Estimates, from a fitted model

For each compound: ML-estimated elastic constant C11 [GPa]; ML-estimated coefficient of thermal expansion [10⁻⁶/K]; ML-estimated Debye temperature [kelvin]; ML-estimated volume per atom [Å^3]
Li3PrCoCl8: 45 25 262 21.4
K3Ca6InPd5: 52 24 196 29.1
Co0.88Pt0.12: 280 12 405 11.71
Fe0.54Ir0.46: 340 8 356 13.15
Ca0.01Sm0.99CO3: 170 15 412 12.16
Cu8.03Ni0.03Pd1.794Sn3.146: 170 18 278 14.36
Rb4Y3Zn10As11: 100 20 243 23.9
Pm-3m EuTi0.91Nb0.09O3: 320 9 528 12.05
potassium hexachlororuthenate(IV): 24 34 175 25.8
Ta0.95La1.97V0.05: 66 8 154 29.9
rubidium silver bismuth chloride: 43 24 164 30.5
CeIr0.3Rh0.7In5: 140 15 229 23.3
Sr2YbSb7: 73 15 184 29.9
CsYbO2: 150 14 273 18.15
Mo3Sb3.9Te3.1: 170 10 277 23.2
LiGaSi0.7Pt0.3O4: 150 10 485 10.86
F2: 6.3 44 157 15.15
Fe0.85Al0.15: 230 12 440 12.07
R-3 Cu2TiO4: 220 9 462 10.80
Si3P4: 130 6.2 494 19.05
CeTi10Nb2: 140 9 279 18.64
CrPd4Pt5: 290 11 266 14.71
Al2Ni3Ge3O12: 310 7.5 645 9.78
ArPr: 38 25 157 33.8
Yb3Ge5: 120 16 255 21.1
Zn0.74Fe0.18Mg0.076Cu0.004Al2O4: 290 6.4 748 9.56
NbPdMo: 350 8 328 15.82
MnIn3: 90 22 212 21.3
Fm-3m Cu0.9Fe0.1: 180 16 333 11.94
PrMg2B2N: 250 9 535 13.71
Nb2.1Fe10.9: 240 10 423 12.74
P63/mmc Cr0.03Ti0.97: 170 9 401 17.42